Estimates, from a fitted model

For each compound: ML-estimated fundamental gap [eV]; ML-estimated atomic volume [Å³]
CeMnO3: 1.26, 12.09
TiS0.04BrO0.96: 1.92, 19.07
Ga0.25In0.75CuS2 (gallium indium copper sulfide): 1.63, 20.6
Cr3CuGeSe7: 0.84, 20.8
SrI1.6Cl0.4: 5.59, 38.0
CrCu2SbO6: 1.81, 10.45
Mg2SbHO5: 4.46, 9.89
ZnAg2SnRh2O7: 1.71, 12.28
Ba1.78Cr0.22SiSe4: 1.85, 29.4
SbOBr: 2.99, 22.5
Tl10Hg3Br9.6Cl6.4: 2.81, 30.9
Tb3Si2Se8Br: 2.11, 24.9
CsBaSbS4: 2.74, 31.5
SbRuO4: 1.30, 11.05
GaFe2AgTe4 (gallium iron silver telluride): 1.02, 28.1
HfSn8Ge2Te19: 0.33, 31.6